Neural-network predictions for real and hypothetical materials (not simulated directly).

Calculations on amorphous yttrium silicon magnesium oxide (Si/(Y+Si+Mg) = 0.29, Mg/(Y+Si+Mg) = 0.27) with ML-r²SCAN (remark: a learned potential made the glass) yield an E_form of -3.3 eV per atom.